# Output of a DFT surrogate for materials that may not exist

[ML-r²SCAN] KTlBa5Nb8O26 (P2, #3): electron effective mass = 0.7 electron masses
[ML-r2SCAN+rVV10] SrZnOTe (P3m1, #156): electron effective mass = 0.20 electron masses
[ML-r2SCAN+rVV10] Cs2MnSb2S7 (P-1, #2): electron effective mass = 2.2 electron masses
[ML-r²SCAN] LaMgAlS4 (Imma, #74): electron effective mass = 0.4 electron masses